Estimates for ideal, clean interfaces

P6322 Ni3N(10-11) on P63mc MgTe(10-10) was studied in surrogate r2SCAN+rVV10 (remark: this method failed a lab check: work of separation), where its work of separation equals 1.87 J/m².
Zr2Ni(211)/NiAl(110) was studied in surrogate r2SCAN+rVV10, where its work of separation equals 3.41 J/m².
Within surrogate r2SCAN+rVV10, LaRh2(110)/Cu2SnTe3(010) is found to have a work of separation of 1.91 J/m².
Ti2GaN(0001)/Ti2Se(010) was studied in surrogate r2SCAN+rVV10, where its work of separation equals 3.64 J/m².
SnSe(100) (Pnma)/ZnSiO3(100) was studied in surrogate r2SCAN+rVV10, where its work of separation equals 0.82 J/m².
MoSe2(0001)/PbS(110) was studied in surrogate r2SCAN+rVV10, where its work of separation equals 0.4 J/m².
Ir3Si(110)/Ni3N(0001) was studied in surrogate r2SCAN+rVV10, where its work of separation equals 4.9 J/m².
Within surrogate r2SCAN+rVV10, Pb(111) on an YVO4(100) substrate (remark: this method failed a lab check: a work of adhesion's change between two substrates) is found to have a work of separation of 0.44 J/m².
Within surrogate r2SCAN+rVV10, PtSi(101)/Nb2AlC(0001) is found to have a work of separation of 4.44 J/m².
Within surrogate r2SCAN+rVV10, CuZn(110) on NiSi(011) (MnP structure) (remark: this method has passed no lab check, and failed one on pairs that react) is found to have a work of separation of 2.73 J/m².
Sb2S3(101)/PtO2(100) was studied in surrogate r2SCAN+rVV10, where its work of separation equals 1.22 J/m².
Within surrogate r2SCAN+rVV10, Cr2AlC(0001)/NbB2(0001) is found to have a work of separation of 5.86 J/m².
Within surrogate r2SCAN+rVV10, CaTi2O4(010)/Si(111) (remark: this method failed a lab check: work of separation) is found to have a work of separation of 2.15 J/m².
Sb(01-15)/NaH(100) was studied in surrogate r2SCAN+rVV10 (remark: this method failed a lab check: work of separation), where its work of separation equals 0.29 J/m².
Within surrogate r2SCAN+rVV10, Fe(111)/Lu(0001) is found to have a work of separation of 4.03 J/m².
NiS(10-11)/Ba4Ta2O9(10-12) was studied in surrogate r2SCAN+rVV10 (remark: this method failed a lab check: work of separation), where its work of separation equals 0.76 J/m².
Hf5Te4(110)/Ta2Ni(211) was studied in surrogate r2SCAN+rVV10, where its work of separation equals 2.43 J/m².
VH2(111)/LaMg3(111) was studied in surrogate r2SCAN+rVV10, where its work of separation equals 1.93 J/m².
Within surrogate r2SCAN+rVV10, MoC(10-10)/RuAs2(101) (remark: this method failed a lab check: work of separation) is found to have a work of separation of 3.36 J/m².
BeTe(110)/YPtSb(110) was studied in surrogate r2SCAN+rVV10, where its work of separation equals 0.76 J/m².
Within surrogate r2SCAN+rVV10, Mo2C(101)/Y3Ge5(010) is found to have a work of separation of 3.2 J/m².
I4/m Ba2CaWO6(110) on Pa-3 PtAs2(100) was studied in surrogate r2SCAN+rVV10, where its work of separation equals 1.27 J/m².
TaB(111)/Tb2O2Te(101) was studied in surrogate r2SCAN+rVV10 (remark: this method failed a lab check: work of separation), where its work of separation equals 1.64 J/m².
Within surrogate r2SCAN+rVV10, FeCo(110)/Mo5Si3(110) is found to have a work of separation of 4.47 J/m².